Estimates, from a fitted model

Columns: ML-estimated Debye θ [K]; ML-estimated thermal expansion coefficient [10⁻⁶/K]; ML-estimated average atomic volume [Å³]; ML-estimated Young's modulus [GPa]; ML-estimated room-temperature thermal conductivity [W m⁻¹ K⁻¹]
Ge<sub>8</sub>Ag<sub>5</sub> 230 17.6 18.9 70 18.6
Ni<sub>5</sub>Ta 400 10.1 11.8 260 26.5
Al<sub>0.1</sub>In<sub>0.9</sub>Te 160 20.4 31 38 0.75
In<sub>13</sub>Sc<sub>4</sub>La<sub>3</sub> 220 15.9 25 80 15.2
Fm-3m SmGa2Ru 280 12.2 18.5 120 10.7
Ru0.97Ni0.03 540 7.1 13.6 460 84
NbNaF 360 20.8 15.3 100 12.6
Ba<sub>0.85</sub>Ir<sub>3.98</sub>Ag<sub>0.02</sub>As<sub>12</sub> 310 8.2 19.0 180 4.76